formula  method  remark  energy of formation from the elements [eV atom⁻¹]
a-Ta₀.₆₂Zr₀.₂₉Zn₀.₀₉O₂.₂₂  ML-r2SCAN+rVV10  a learned potential made the glass  -3.12
a-Co₃₁Fe₅₉Ta₁₀  ML-DFT-r2SCAN  a learned potential made the glass  0.08
a-Hf₀.₈₈Al₀.₁₂O₁.₉₄  ML-r2SCAN+rVV10  a learned potential made the glass  -3.68
a-Co₆₂P₁₁Si₁₂Ta₁₅  ML-DFT-r2SCAN  a learned potential made the glass  -0.21
amorphous Si64C26O10 at 2.122 g/cm³  ML-r2SCAN+rVV10  a learned potential made the glass  -0.07
amorphous H24Ga24Si37N15 at 2.404 g/cm³  ML-r2SCAN+rVV10  a learned potential made the glass  -0.10
amorphous Ta50Ba31Ge19 oxide  ML-r2SCAN+rVV10  a learned potential made the glass  -2.94
amorphous Ti85Si15 oxide  ML-r2SCAN+rVV10  a learned potential made the glass  -3.23
a-Si₀.₄₂Na₀.₂₆P₀.₂₅La₀.₀₇O₁.₇  ML-r2SCAN+rVV10  a learned potential made the glass  -2.78
a-Si₀.₅₈Sc₀.₃₅Hf₀.₀₇OxNy (N/(N+O) = 0.37)  ML-r2SCAN+rVV10  a learned potential made the glass  -2.55
amorphous Si63B24Zn13 oxide  ML-r2SCAN+rVV10  a learned potential made the glass  -2.72
a-As₁₇Ge₃₀Te₅₃  ML-r2SCAN+rVV10  a learned potential made the glass  0.08
a-Ga₅₈Si₄₂  ML-DFT-r2SCAN  a learned potential made the glass  0.20
a-Ag₆As₃₅Se₅₉  ML-r2SCAN+rVV10  a learned potential made the glass  -0.02
a-Ge₂₃In₂₇Lu₅₀  ML-r2SCAN+rVV10  a learned potential made the glass  -0.49
a-Si₀.₄₉Al₀.₃₂Ge₀.₁₉O₁.₈₄  ML-r2SCAN+rVV10  a learned potential made the glass  -2.76
amorphous Ga59In19Te22  ML-r2SCAN+rVV10  a learned potential made the glass  -0.01
a-Si₀.₆₆C₀.₂₄N₀.₁ (ρ = 2.502 g/cm³)  ML-r2SCAN+rVV10  a learned potential made the glass  0.07
a-Al₀.₆₄La₀.₂₇Ba₀.₀₉OxNy (N/(N+O) = 0.5)  ML-r2SCAN+rVV10  a learned potential made the glass  -2.34
a-P₁₂W₆₅Y₂₃  ML-DFT-r2SCAN  a learned potential made the glass  0.14
a-Hf₀.₄₆Y₀.₄₄Zr₀.₁O₁.₇₈  ML-r2SCAN+rVV10  a learned potential made the glass  -3.77
a-Ge₁₀S₂₉Se₆₁  ML-r2SCAN+rVV10  a learned potential made the glass  0.01
a-S₃₂Sb₆Se₆₂  ML-r2SCAN+rVV10  a learned potential made the glass  0.09
a-Bi₀.₅₇Ba₀.₄₃O₁.₂₈₅  ML-r2SCAN+rVV10  a learned potential made the glass  -1.93